Machine-learning estimates for materials that may not exist (not simulated directly):

[ML-r²SCAN] K2TiBr4Cl2 (C2/m): ε_∞ (r2SCAN) = 3.74
[ML-r²SCAN] a-Te0.46Nb0.45Al0.09O2.18 (remark: a learned potential made the glass): static dielectric constant ε_0 = 21.9
[ML-r²SCAN+U] Cs3YbU2O9 (P3m1): estimated electronic band gap = 1.53 eV
[ML-r²SCAN] LaYF6 (P-1): E_form = -3.92 eV/atom
[ML-RPBE] Ti3Sn2B4 (P3121), (11-20) surface: RPBE adsorption energy of O = -1.81 eV
[ML-r²SCAN+rVV10] a-Ti0.48Sc0.32La0.2O1.74 (remark: a learned potential made the glass): energy of formation = -3.60 eV/atom
[ML-r²SCAN] PbVOF5 (Pbcm): hole effective mass = 2.27 m0
[ML-HSE06 on a learned potential's paths] Na6MgSiSb2P2 (C2), Mg(i) diffusion, ion charge: 2, path: the easiest: activation barrier for hopping = 0.48 eV